ML-r2SCAN+rVV10 with HSE06 band edges gives a TiAl(110) (P4/mmm) contact to SnO2(100) (P4_2/mnm), lattice match 2 (remark: this method failed a lab check) an n-SBH of -0.60 eV.
ML-r2SCAN+rVV10 with HSE06 band edges predicts that a Ti3Al(20-21) (P6_3/mmc) contact to CuI(110) (F-43m) (remark: this method failed a lab check) has an n-SBH of 1.17 eV.
ML-r2SCAN+rVV10 with HSE06 band edges gives a TiN(100) (Fm-3m) contact to Ba3P4(010) (Fdd2) (remark: this method failed a lab check) an n-SBH of 0.19 eV.
ML-r2SCAN+rVV10 with HSE06 band edges predicts that an Au(100) (Fm-3m) contact to Sr3GeO(010) (Pnma) (remark: this method failed a lab check) has an n-SBH of 0.94 eV.
ML-r2SCAN+rVV10 with HSE06 band edges gives a Pt(111) (Fm-3m) contact to InN(10-10) (P6_3mc) (remark: this method failed a lab check) an n-SBH of -0.42 eV.
ML-r2SCAN+rVV10 with HSE06 band edges gives a Cu3Al(100) (Pmmn) contact to AlInP2(001) (P-4m2) [zincblende (100)] (remark: this method failed a lab check) an n-SBH of 1.19 eV.
ML-r2SCAN+rVV10 with HSE06 band edges predicts that Im-3m Nb(110) on F-43m BeSe(110) (remark: this method failed a lab check) has an n-SBH of 1.06 eV.
ML-r2SCAN+rVV10 with HSE06 band edges gives a Ta2AlC(0001) (P6_3/mmc) contact to SrS(100) (Fm-3m) (remark: this method failed a lab check) an n-SBH of 0.16 eV.
ML-r2SCAN+rVV10 with HSE06 band edges predicts that a Pd2Si(0001) (P-62m) contact to ZnSe(110) (F-43m) (remark: this method failed a lab check) has an n-SBH of 1.04 eV.
ML-r2SCAN+rVV10 with HSE06 band edges gives a CuSe2(010) (Pnnm) contact to InGaP2(100) (P-4m2) [zincblende (110)] (remark: this method failed a lab check) an n-SBH of 1.10 eV.
ML-r2SCAN+rVV10 with HSE06 band edges gives a Ru(10-10) (P6_3/mmc) contact to BaTiO3(100) (P4mm) (remark: this method failed a lab check) an n-SBH of 0.40 eV.
ML-r2SCAN+rVV10 with HSE06 band edges predicts that a TiAl3(001) (I4/mmm) contact to GaN(110) (F-43m) (remark: this method failed a lab check) has an n-SBH of 0.69 eV.
ML-r2SCAN+rVV10 with HSE06 band edges gives Pm-3m NbIr3(110) on Fd-3m La2Zr2O7(110) (remark: this method failed a lab check) an n-SBH of 1.85 eV.
ML-r2SCAN+rVV10 with HSE06 band edges predicts that P6/mmm NbAu2(10-10) on P-4m2 AlGaAs2(001) [zincblende (100)] (remark: this method failed a lab check) has an n-SBH of 0.94 eV.
ML-r2SCAN+rVV10 with HSE06 band edges predicts that a TiGe2(111) (Fddd) contact to CdF2(110) (Fm-3m) (remark: this method failed a lab check) has an n-SBH of 0.56 eV.
ML-r2SCAN+rVV10 with HSE06 band edges gives an Au(100) (Fm-3m) contact to NaRhO2(10-14) (R-3m) (remark: this method failed a lab check) an n-SBH of 2.10 eV.
ML-r2SCAN+rVV10 with HSE06 band edges gives P-6m2 ZrTe(11-20) on C2/m Zn2V2O7(111) (remark: this method failed a lab check) an n-SBH of 0.29 eV.
ML-r2SCAN+rVV10 with HSE06 band edges predicts that an AuSn(10-10) (P6_3/mmc) contact to ZnAs(100) (Pbca) (remark: this method failed a lab check) has an n-SBH of 0.82 eV.
ML-r2SCAN+rVV10 with HSE06 band edges predicts that a Ru(0001) (P6_3/mmc) contact to InPO4(001) (Cmcm) (remark: this method failed a lab check) has an n-SBH of 1.98 eV.
ML-r2SCAN+rVV10 with HSE06 band edges gives a LiGa(110) (Fd-3m) contact to PtO2(110) (Pnnm) (remark: this method failed a lab check) an n-SBH of 0.85 eV.
ML-r2SCAN+rVV10 with HSE06 band edges gives a Hf3Si2(110) (P4/mbm) contact to Xe(111) (Fm-3m) (remark: this method failed a lab check) an n-SBH of 2.33 eV.
ML-r2SCAN+rVV10 with HSE06 band edges predicts that a Mo5Si3(110) (I4/mcm) contact to Ca2V2O7(001) (P-1) (remark: this method failed a lab check) has an n-SBH of 0.61 eV.
ML-r2SCAN+rVV10 with HSE06 band edges gives Fm-3m ThGe(100) on Amm2 La4O4Se3(010) (remark: this method failed a lab check) an n-SBH of 0.46 eV.
ML-r2SCAN+rVV10 with HSE06 band edges predicts that an IrGe(101) (Pnma) contact to MoS2(0001) (P6_3/mmc) (remark: this method failed a lab check) has an n-SBH of 0.61 eV.
ML-r2SCAN+rVV10 with HSE06 band edges gives P41212 Ti5Si4(001) on R-3m BaSiF6(10-10) (remark: this method failed a lab check) an n-SBH of 2.95 eV.
ML-r2SCAN+rVV10 with HSE06 band edges gives a RuO2(101) (P4_2/mnm) contact to BaO(100) (Fm-3m) (remark: this method failed a lab check) an n-SBH of 2.36 eV.
ML-r2SCAN+rVV10 with HSE06 band edges gives a TaP(103) (I4_1md) contact to In2O3(110) (Ia-3) (remark: this method failed a lab check) an n-SBH of -0.35 eV.
ML-r2SCAN+rVV10 with HSE06 band edges gives a PdCoO2(0001) (R-3m) contact to InVO4(011) (Cmcm) (remark: this method failed a lab check) an n-SBH of 1.41 eV.
ML-r2SCAN+rVV10 with HSE06 band edges gives an Au(100) (Fm-3m) contact to Si2CN4(100) (Aea2) (remark: this method failed a lab check) an n-SBH of 3.82 eV.
ML-r2SCAN+rVV10 with HSE06 band edges predicts that Fm-3m InTe(100) on P42/mnm ZnSb2O6(100) (remark: this method failed a lab check) has an n-SBH of -0.31 eV.
ML-r2SCAN+rVV10 with HSE06 band edges predicts that a Pd(110) (Fm-3m) contact to HfGeTe4(010) (Cmc2_1) (remark: this method failed a lab check) has an n-SBH of 0.40 eV.
ML-r2SCAN+rVV10 with HSE06 band edges gives a ThN(110) (Fm-3m) contact to HgCdO2(100) (C2/m) (remark: this method failed a lab check) an n-SBH of -0.08 eV.